Surrogate-model predictions

We ran estimated r2SCAN+rVV10 on Al(001) bonded to TaN-terminated TaN(11−21) (ε-TaN type) (remark: this method has passed no lab check, and failed one on pairs that react) and found that its interface separation energy is 2.49 J m-2.
We ran estimated r2SCAN+rVV10 on ScB$_{12}$(100)/OsP$_{2}$(010) (remark: this method failed a lab check: work of separation) and found that its work of separation per unit area is 2.99 J m-2.
When P4/mmm CoPt(101) on Fd-3m LuIr2(100) is calculated with estimated r2SCAN+rVV10, the work of separation per unit area is 3.57 J m-2.
We ran estimated r2SCAN+rVV10 on TaN(11-20) (P-6m2)/Cd(0001) and found that its work of separation per unit area is 1.92 J m-2.
We ran estimated r2SCAN+rVV10 on Y$_{3}$Ge$_{5}$(001)/PdHg(101) and found that its work of separation per unit area is 1.98 J m-2.
We ran estimated r2SCAN+rVV10 on Co$_{2}$MnAl(110)/KNdTe$_{2}$(10-14) (remark: this method failed a lab check: work of separation) and found that its work of separation per unit area is 1.17 J m-2.
When F-43m ThNiSn(110) on R-3 CaSnO3(10-14) is calculated with estimated r2SCAN+rVV10, the work of separation per unit area is 2.25 J m-2.
When TiN(001) on Nb2O5(100) (B-type pentoxide structure) is calculated with estimated r2SCAN+rVV10 (remark: this method failed a lab check: a work of adhesion's change between two substrates), the interface separation energy is 1.58 J m-2.
We ran estimated r2SCAN+rVV10 on FeAl$_{6}$(111)/Ag$_{2}$GeS$_{3}$(100) (remark: this method failed a lab check: work of separation) and found that its work of separation per unit area is 1.17 J m-2.
When Cr(111)/Li$_{2}$Se(111) is calculated with estimated r2SCAN+rVV10 (remark: this method failed a lab check: work of separation), the work of separation per unit area is 1.53 J m-2.
When P-3m1 Ba5Nb4O15(0001) on P-3m1 SnSe2(0001) is calculated with estimated r2SCAN+rVV10, the work of separation per unit area is 0.35 J m-2.
When Cs(111)/SmRh(111) is calculated with estimated r2SCAN+rVV10, the work of separation per unit area is 0.95 J m-2.